* Cu3Au(111) on top of CuAlO2(01−12): ML-r2SCAN+rVV10 with HSE06 band edges electron barrier height 1.75 eV
* monoclinic Fr2WO4 (C2/m), chlorine-on-oxygen substitution (ClO): ML-r2SCAN with HSE06 band edges (remark: further charges may be stable) (0/1-) charge transition level above the VBM 4.93 eV
* rhombohedral CaMg2Zn9 (R-3m): ML-r2SCAN unscreened plasma frequency 5.27 eV
* rhombohedral LiPO2 (R-3m): ML-r2SCAN+U and HSE06 low-frequency dielectric constant 9.0
* film of P63/mmc AuSn(10-11) on I41/amd ThCl4(101): ML-r2SCAN+rVV10 with HSE06 band edges (remark: this method failed a lab check) electron barrier height 1.45 eV
* PdAs2 (Pa-3), (210) surface: ML-r2SCAN surface energy γ 1.10 J/m²
* Y2NiAl7 (I41md): ML-r2SCAN estimated bandgap 0.00 eV
* monoclinic CuGa3P2Te2 (C2): ML-HSE06 estimated bandgap 1.41 eV
* monoclinic BaV2SiO8 (C2/m): ML-r2SCAN estimated bandgap 3.40 eV
* AlGaSb2(110) with a NiAs overlayer: ML-r2SCAN with HSE06 band edges (remark: this method failed a lab check) electron barrier height 0.44 eV
* ScNiGa2 on GaAs(001): ML-r2SCAN with HSE06 band edges (remark: this method failed a lab check) electron barrier height 0.39 eV
* Rb3Mg2HF6 (P1): ML-r2SCAN hole effective mass 8.1 m_e
* GaAs0.5Sb0.5/In0.25Ga0.75As on AlAs0.875Sb0.125(001): ML-HSE06 + spin-orbit coupling (remark: this method failed a lab check) VBO (first layer − the second layer) 0.51 eV
* orthorhombic Ba2ScGaS5 (Cmc21): ML-r2SCAN hole effective mass 1.46 m_e
* monoclinic ordered Cs0.5Na0.5Sr3SiAs(100) surface (P2/m): ML-r2SCAN E_vac − E_VBM 1.90 eV
* Mg4RhPt3 (I4/mmm), (001) surface: ML-r2SCAN WF 4.08 eV
* Fe3W/a-HfO2: ML-r2SCAN (remark: a learned potential made the glass) unrelaxed interfacial separation energy per unit area 2.55 J/m²
* non-crystalline Ta0.86Ba0.11Hf0.03O2.32: ML-r2SCAN with HSE06's shift (remark: a learned potential made the glass; this method failed a lab check) estimated Tauc optical gap 4.70 eV
* orthorhombic CuPt2Si6 (Immm): ML-r2SCAN bulk elastic modulus 152 GPa
* DyGa2Sn14 (F-43m): ML-r2SCAN shear modulus μ 17.8 GPa
* ScNiAl2 (Cmcm), (001) surface: ML-r2SCAN WF 4.24 eV
* Cs6IBr5 (C2/m): ML-r2SCAN+rVV10 formation energy from the elements -1.99 eV/atom
* rhombohedral InSbS3 (R-3m): ML-r2SCAN and r2SCAN+rVV10 low-frequency dielectric constant 52.5
* amorphous Zn66Hf29Nb5 oxide: ML-r2SCAN (remark: a learned potential made the glass) static relative permittivity εr 16.5